Learned estimates of DFT results for materials that may not exist:

At the ML-r²SCAN level, YZn3As3 (Ama2) shows a density of states effective mass of holes of 0.60 m_e.
At the ML-r²SCAN+U+rVV10 level, Mg<sub>2</sub>VF<sub>10</sub> (Cc, No. 9) shows a density of states effective mass of holes of 13.9 m_e.